At the ML-r²SCAN level, the (10-10) surface of BaCaPt2O6 (P63/mcm) shows an ionization potential of 4.07 eV.
At the ML-r²SCAN+rVV10 level, a (100)-oriented Ir2 Sn1 Y2 surface (P4/mbm) shows a work function of 3.44 eV.